Q: What does ML-DFT-r2SCAN give for Ti3NiV2Ga2In [Amm2]?
A: The estimated electronic band gap is 0.00 eV.

Q: What does ML-r2SCAN+U give for LiFeGaO3 [P1]?
A: The estimated electronic band gap is 1.47 eV.